# Neural-network predictions for real and hypothetical materials (not calculations)

intermetallic Sn$_{6}$AgAu$_{2}$ (space group No. 71), single Ag ↔ Au site swap, charge: 0 by ML-r²SCAN -> energy to exchange two nearby atoms 0.02 eV
Nb$_{5}$Si$_{3}$/CdTe(110) contact by ML-r²SCAN -> interface energy 1.34 J/m²
ZrSi$_{2}$/ZnO(0001) contact by ML-r²SCAN -> interface energy -3.00 J/m²
Pd$_{2}$As/c-BN(110) contact by ML-r2SCAN with HSE06 band edges (remark: this method failed a lab check) -> electron barrier 2.82 eV
Cs3CaHg2F9 (space group P-3m1) by ML-r2SCAN+U -> bulk modulus 56 GPa
Ge$_{20}$S$_{13}$Se$_{67}$ glass by ML-r²SCAN (remark: a learned potential made the glass) -> static dielectric constant 7.20
rubidium zinc tin telluride Rb$_{2}$ZnSnTe$_{4}$ (space group No. 121), Rb on the Te site (Rb$_{Te}$) by ML-r2SCAN with HSE06 band edges (remark: further charges may be stable) -> transition level above valence band (0/-1) 1.08 eV
NSc$_{5}$Ni$_{2}$(AsO$_{4}$)$_{8}$ (space group No. 121) by ML-r²SCAN -> bulk modulus 136 GPa
Ga$_{16}$Se$_{79}$Si$_{5}$ glass by ML-r2SCAN+D3 (remark: a learned potential made the glass) -> formation energy -0.23 eV/atom
monolayer HfSe2 on IrTe2 by ML-r2SCAN+rVV10 with HSE06 band edges (remark: this method failed a lab check) -> electron barrier 0.30 eV
palladium carbide Pd$_{2}$C (space group No. 162), (133) surface plane by ML-r²SCAN -> work function 4.88 eV
magnesium cadmium zinc telluride MgCd$_{2}$ZnTe$_{4}$ (space group No. 82), substitutional P impurity at the Te site (P$_{Te}$) by an ML model of the study of a defect (r2SCAN+rVV10, against HSE06's band edges) (remark: further charges may be stable) -> defect's formation energy in mid-gap, under the growth that favours it 0.55 eV
magnesium barium oxide Mg$_{5}$BaO$_{6}$ (space group No. 12), (131) surface plane, from the bulk band edges by ML-r2SCAN+U -> ionization potential 4.25 eV
glassy Al$_{52}$B$_{10}$Co$_{38}$ by ML-r²SCAN (remark: a learned potential made the glass; the modulus is about 15% above a fully relaxed glass's) -> Young's modulus 156 GPa
ZrTe$_{2}$(0001) (P-3m1)/ZnS(111)B (F-43m), lattice match 4 by ML-r2SCAN+rVV10 with HSE06 band edges (remark: this method failed a lab check) -> electron barrier 2.83 eV
wurtz-stannite Ag$_{2}$CdSnS$_{4}$, substitutional P impurity at the S site (P$_{S}$) by an ML model of the study of a defect (r2SCAN+rVV10, against HSE06's band edges) (remark: further charges may be stable) -> defect's formation energy in mid-gap, under the growth that favours it 1.63 eV
Ba2Ga (space group C2/m) by ML-r²SCAN -> predicted band gap 0.00 eV
Bi$_{2}$OS$_{2}$(001) (P4/nmm) on an InP(100) (F-43m) substrate by ML-r2SCAN+rVV10 with HSE06 band edges -> valence offset (film less substrate) -0.73 eV
intermetallic Ga$_{14}$Ag$_{3}$Pd$_{12}$ (space group No. 74) by ML-r²SCAN -> plasma frequency 4.61 eV
KMgAsO$_{4}$ (space group No. 173) by ML-r²SCAN -> static permittivity 6.18
AlSiO$_{x}$N$_{y}$ glass (Al:Si = 61:39, O:N = 71:29) by ML-r2SCAN with HSE06's shift (remark: a learned potential made the glass; this method failed a lab check) -> predicted Tauc gap 5.25 eV
AuCo on amorphous Al2O3 with 4.5 O/nm² between them by ML-r²SCAN (remark: a learned potential made the glass) -> unrelaxed work of separation 1.91 J/m²
amorphous Al62Nb38 oxide by ML-r2SCAN+rVV10 (remark: a learned potential made the glass) -> Young's modulus 119 GPa
crystalline Zr$_{3}$WN$_{4}$/SiO$_{2}$ by ML-r²SCAN (remark: a learned potential made the glass; this method failed a lab check) -> effective work function 4.26 eV